# ML estimates for real and hypothetical materials (not simulated directly)

compound, space group, system, theory, surface energy σ [J/m^2]
SrFe2O4 (110), "Fd-3m, no. 227", -, ML-r2SCAN+U+rVV10, 1.1
Cs2BaNp2S7 (101), "I4/mmm, no. 139", -, ML-r2SCAN+rVV10, 0.4
AgHgCdScSe4 (100), "I-4, no. 82", -, ML-r2SCAN+rVV10, 0.5
TlNi3Se3 (0001), "R-3, no. 148", -, ML-DFT-r2SCAN, 0.2
Ba2Zn5In3 (001), "P-4m2, no. 115", -, ML-DFT-r2SCAN, 0.8
Na5SnAs3 (121), "P2_1/c, no. 14", -, ML-DFT-r2SCAN, 0.4
InGa8As3C4 (0001), "P6_3/mmc, no. 194", -, ML-DFT-r2SCAN, 0.4
TlSrVS4 (100), "P2_1/m, no. 11", -, ML-DFT-r2SCAN, 0.2
Ta2BiS2, P63mc, (0001) surface, ML-r2SCAN+rVV10, 0.2
GaTeTi2S6 (0001), "P-31m, no. 162", -, ML-DFT-r2SCAN, 0.0
Pd5Si3 (0001), "P-3c1, no. 165", -, ML-DFT-r2SCAN, 1.2
MnSe6S13 (001), "P2_12_12, no. 18", -, ML-r2SCAN+U, 0.1
CuMgO2, Pmna, (101) surface, ML-DFT-r2SCAN, 1.2
ZrCuRhSi, P4/nmm, (113) surface, ML-DFT-r2SCAN, 1.9
Sr(AsF6)F (011), "P-1, no. 2", -, ML-r2SCAN+rVV10, 0.3
BaIr2Ga3 (100), "Cmcm, no. 63", -, ML-DFT-r2SCAN, 0.9
Ag3AsS4, Pmn21, (210) surface, ML-r2SCAN+rVV10, 0.3
Ti3NbGa2 (100), "I422, no. 97", -, ML-DFT-PBEsol, 2.2
SrAu3Al2 (101), "Cmcm, no. 63", -, ML-DFT-r2SCAN, 0.9
YMo2ZrO6 (101), "P2_1, no. 4", -, ML-DFT-r2SCAN, 1.6
Ca2Mg3Sb2Se7S (10-10), "P6_3/m, no. 176", -, ML-r2SCAN+rVV10, 0.5
Ti2Te3 (0001), "R3m, no. 160", -, ML-r2SCAN+rVV10, 0.2
VCo2Ge (110), "Pm-3n, no. 223", -, ML-DFT-PBEsol, 2.0
Sr2Ir3O8, C2/m, (111) surface, ML-DFT-r2SCAN, 1.0
Al2Sc2In (111), "Cmmm, no. 65", -, ML-DFT-r2SCAN, 1.2
LaCo2Ga3 (130), "Cmcm, no. 63", -, ML-DFT-r2SCAN, 1.3
BScO2 (10-12), "P6_3/mmc, no. 194", -, ML-r2SCAN+rVV10, 1.1
CeTi7O16 (010), "Cm, no. 8", -, ML-r2SCAN+rVV10, 1.1
Mg2HgAs2 (111), "Ibca, no. 73", -, ML-DFT-r2SCAN, 0.5
CuTe (111), "Pa-3, no. 205", -, ML-DFT-r2SCAN, 0.3
Li4AlRuO6 (111), "C2, no. 5", -, ML-r2SCAN+U, 1.2
Na4MgGe2Se6 (11-1), "C2, no. 5", -, ML-DFT-r2SCAN, 0.3